# Approximate values from a learned model for materials that may not exist

Calculations on the Pb(001)–SnO2-terminated BaSnO$_{3}$(001) (cubic perovskite structure) interface with ML-r²SCAN+rVV10 with HSE06 band edges yield a Schottky barrier to the conduction band of -0.16 eV.
With ML-r²SCAN+rVV10 with HSE06 band edges, we obtain for the V(110)–YOF(0001) (rhombohedral oxyfluoride structure) interface a Schottky barrier to the conduction band of 2.23 eV.
Calculations on Ta(110) on LiGaO2(100) (β-NaFeO2 structure) with ML-r²SCAN+rVV10 with HSE06 band edges yield a Schottky barrier to the conduction band of 0.93 eV.
Calculations on CuZn(110) on ZnF2(100) (rutile structure) with ML-r²SCAN+rVV10 with HSE06 band edges yield a Schottky barrier to the conduction band of 1.31 eV.
With ML-r²SCAN+rVV10 with HSE06 band edges, we obtain for CuZn(110) on WO3(001) (monoclinic tungsten trioxide structure) a Schottky barrier to the conduction band of 0.22 eV.
Calculations on the CuZn(110)–BaSO$_{4}$(100) (baryte structure) interface with ML-r²SCAN+rVV10 with HSE06 band edges yield a Schottky barrier to the conduction band of 3.32 eV.
With ML-r²SCAN+rVV10 with HSE06 band edges, we obtain for the Ba(110)–B$_{2}$O$_{3}$(01$\bar{1}$1) (trigonal boria structure) interface a Schottky barrier to the conduction band of 1.71 eV.
Calculations on the Pt(001)–CaTiO$_{3}$(001) (orthorhombic perovskite structure) interface with ML-r²SCAN+rVV10 with HSE06 band edges yield a Schottky barrier to the conduction band of 0.82 eV.
Calculations on the K(110)–Y$_{2}$SiO$_{5}$(001) (X2 oxyorthosilicate structure) interface with ML-r²SCAN+rVV10 with HSE06 band edges yield a Schottky barrier to the conduction band of 1.94 eV.
Calculations on the Pt$_{3}$Sn(111)–YF$_{3}$(111) (β-YF3 structure) interface with ML-r²SCAN+rVV10 with HSE06 band edges yield a Schottky barrier to the conduction band of 4.79 eV.
Calculations on the Sn(100)–C(001) (diamond structure) interface with ML-r²SCAN+rVV10 with HSE06 band edges yield a Schottky barrier to the conduction band of 4.43 eV.
Calculations on the Ce(001)–TeO$_{2}$(100) (paratellurite structure) interface with ML-r²SCAN+rVV10 with HSE06 band edges yield a Schottky barrier to the conduction band of 1.49 eV.
With ML-r²SCAN+rVV10 with HSE06 band edges, we obtain for the TiN(001)–HfO$_{2}$(001) (baddeleyite structure) interface a Schottky barrier to the conduction band of 1.23 eV.
Calculations on Rh(111) on La2SiO5(−101) (X1 oxyorthosilicate structure) with ML-r²SCAN+rVV10 with HSE06 band edges yield a Schottky barrier to the conduction band of 3.21 eV.
With ML-r²SCAN+rVV10 with HSE06 band edges, we obtain for the Rh(001)–LiYF$_{4}$(112) (scheelite structure) interface a Schottky barrier to the conduction band of 4.52 eV.
Calculations on the Tl(0001)–Li$_{2}$CO$_{3}$(001) (zabuyelite structure) interface with ML-r²SCAN+rVV10 with HSE06 band edges yield a Schottky barrier to the conduction band of 3.04 eV.
Calculations on the Al$_{3}$Sc(111)–Al$_{2}$O$_{3}$(01$\bar{1}$2) (corundum structure) interface with ML-r²SCAN+rVV10 with HSE06 band edges yield a Schottky barrier to the conduction band of 3.48 eV.
Calculations on the In(101)–MgGa$_{2}$O$_{4}$(001) (spinel structure) interface with ML-r²SCAN+rVV10 with HSE06 band edges yield a Schottky barrier to the conduction band of 1.15 eV.
With ML-r²SCAN+rVV10 with HSE06 band edges, we obtain for the Rh(111)–MgTiO$_{3}$(10$\bar{1}$4) (ilmenite structure) interface a Schottky barrier to the conduction band of 1.54 eV.
Calculations on the RuAl(110)–LaInO$_{3}$(001) (orthorhombic perovskite structure) interface with ML-r²SCAN+rVV10 with HSE06 band edges yield a Schottky barrier to the conduction band of 1.35 eV.
Calculations on the V(110)–BaO(110) (rock salt structure) interface with ML-r²SCAN+rVV10 with HSE06 band edges yield a Schottky barrier to the conduction band of -0.21 eV.
Calculations on the Mo(110)–CaO(001) (rock salt structure) interface with ML-r²SCAN+rVV10 with HSE06 band edges yield a Schottky barrier to the conduction band of 2.03 eV.
Calculations on the Pt(111)–Ta$_{3}$N$_{5}$(011) (pseudobrookite structure) interface with ML-r²SCAN+rVV10 with HSE06 band edges yield a Schottky barrier to the conduction band of 0.57 eV.
With ML-r²SCAN+rVV10 with HSE06 band edges, we obtain for Cu(001) on Si3N4(0001) (β-silicon nitride structure) a Schottky barrier to the conduction band of 3.76 eV.
Calculations on Al(001) on ZnO(10−10) (wurtzite structure) with ML-r²SCAN+rVV10 with HSE06 band edges yield a Schottky barrier to the conduction band of -0.40 eV.
With ML-r²SCAN+rVV10 with HSE06 band edges, we obtain for the Ir(111)–GaPO$_{4}$(01$\bar{1}$2) (berlinite structure) interface a Schottky barrier to the conduction band of 2.79 eV.
Calculations on the Pb(111)–LiYF$_{4}$(112) (scheelite structure) interface with ML-r²SCAN+rVV10 with HSE06 band edges yield a Schottky barrier to the conduction band of 3.74 eV.
Calculations on Cr(110) on LiTaO3(11−20) (lithium niobate structure) with ML-r²SCAN+rVV10 with HSE06 band edges yield a Schottky barrier to the conduction band of 0.98 eV.
Calculations on the V(110)–LiNbO$_{3}$(11$\bar{2}$0) (lithium niobate structure) interface with ML-r²SCAN+rVV10 with HSE06 band edges yield a Schottky barrier to the conduction band of 0.71 eV.
With ML-r²SCAN+rVV10 with HSE06 band edges, we obtain for the Cr(110)–Pb-terminated PbTiO$_{3}$(100) (tetragonal perovskite structure) interface a Schottky barrier to the conduction band of 0.63 eV.
With ML-r²SCAN+rVV10 with HSE06 band edges, we obtain for the Cu$_{3}$Au(111)–SiC(10$\bar{1}$0) (4H structure) interface a Schottky barrier to the conduction band of 1.79 eV.
With ML-r²SCAN+rVV10 with HSE06 band edges, we obtain for the Cu(001)–CaO(001) (rock salt structure) interface a Schottky barrier to the conduction band of 2.62 eV.